Compound, Space group, System, Functional, Remark, Result
triclinic Mg2CdIn6SiGe2As12, "P1, #1", -, ML-DFT (r2SCAN), -, bulk modulus 59 GPa
monoclinic Rb2SrZn2O4 (rubidium strontium zinc oxide), "C2/m, #12", -, ML-DFT (r2SCAN), -, shear modulus 24.6 GPa
melt-quenched amorphous Zr26.7Bi8O65.3, -, -, ML-r²SCAN+rVV10, a learned potential made the glass, Young's modulus 111 GPa
gurimite (barium orthovanadate), -, substitutional molybdenum on the vanadium site (Mo_V), ML-r²SCAN with HSE06 band edges, further charges may be stable, transition level above valence band (+1/0) 4.39 eV
1L PdSe2 contacted by Ru (10-11), -, -, ML-r²SCAN+rVV10 with HSE06 band edges, this method failed a lab check, electron barrier 1.14 eV
orthorhombic RbGaBr4 (rubidium gallium bromide), "Pnma, #62", -, ML-r²SCAN+rVV10, -, electron effective mass 0.49 m_e
monoclinic KSr(NH)(NH2), "P21/m, #11", -, ML-G0W0 with spin-orbit coupling, -, estimated band gap 3.55 eV
monoclinic K2PbUTe4 (potassium lead uranium telluride), "P2/m, #10", hydrogen in an interstitial position (H_i), ML-DD-RSH-CAM, further charges may be stable, transition level above valence band (+1/0) 0.82 eV